Properties predicted by machine learning for materials that may not exist (not calculations).

[ML-r2SCAN meta-GGA] hexagonal Dy3KS4 [P63/mmc, hexagonal]: plasma frequency = 3.36 eV
[ML-r2SCAN meta-GGA] tetragonal Ga3La2Ba [P4/mmm, tetragonal]: plasma frequency = 3.57 eV
[ML-r2SCAN meta-GGA] tetragonal Rh8Pd5Fe3In [P4mm, tetragonal]: plasma frequency = 4.31 eV
[ML-r2SCAN meta-GGA] trigonal In2VCr3C2 [P3m1, trigonal]: plasma frequency = 2.11 eV
[ML-r2SCAN meta-GGA] tetragonal CuCo3Mg4 [I4/mcm, tetragonal]: plasma frequency = 3.64 eV
[ML-r2SCAN meta-GGA] tetragonal PtAl3Pd4La2 [P-4m2, tetragonal]: plasma frequency = 4.15 eV
[ML-r2SCAN meta-GGA] trigonal IrRe7 [P-3m1, trigonal]: plasma frequency = 6.61 eV
[ML-r2SCAN meta-GGA] orthorhombic V6Al2Ta2H9 [Pmmm, orthorhombic]: plasma frequency = 3.04 eV
[ML-r2SCAN meta-GGA] Ni2CoPt [P21/m]: plasma frequency = 5.55 eV
[ML-r2SCAN meta-GGA] orthorhombic Ga4Pt4La3 [Immm, orthorhombic]: plasma frequency = 3.64 eV
[ML-r2SCAN meta-GGA] hexagonal GaFe3As [P-6m2, hexagonal]: plasma frequency = 3.97 eV
[ML-r2SCAN meta-GGA] orthorhombic Mg13Sc11 [Cmmm, orthorhombic]: plasma frequency = 2.47 eV
[ML-r2SCAN+rVV10] monoclinic Rh3SnI8 [C2/m, monoclinic]: plasma frequency = 1.59 eV
[ML-r2SCAN meta-GGA] MgPdAu [Cmcm]: plasma frequency = 6.41 eV
[ML-r2SCAN meta-GGA] rhombohedral Au2Ir2Mg3 [R-3m, rhombohedral]: plasma frequency = 4.68 eV
[ML-r2SCAN meta-GGA] rhombohedral Ni8YCa3 [R3m, rhombohedral]: plasma frequency = 3.06 eV
[ML-r2SCAN+rVV10] monoclinic Au2La3As4 [C2/m, monoclinic]: plasma frequency = 2.43 eV
[ML-r2SCAN meta-GGA] tetragonal NiCo29Fe22Mn7 [P4/mmm, tetragonal]: plasma frequency = 5.05 eV
[ML-r2SCAN meta-GGA] Sc2InAl5 [P4/mmm]: plasma frequency = 5.58 eV
[ML-r2SCAN meta-GGA] AlZnSi4Ru12 [C2/m]: plasma frequency = 3.17 eV
[ML-r2SCAN meta-GGA] NaAg7Te4O8 [P4mm]: plasma frequency = 2.03 eV
[ML-r2SCAN+rVV10] rhombohedral In2AuTe [R-3m, rhombohedral]: plasma frequency = 6.26 eV
[ML-r2SCAN+U] orthorhombic IrCaO4 [Cmmm, orthorhombic]: plasma frequency = 1.25 eV
[ML-r2SCAN meta-GGA] cubic Sn2Co21Ge [Im-3m, cubic]: plasma frequency = 4.54 eV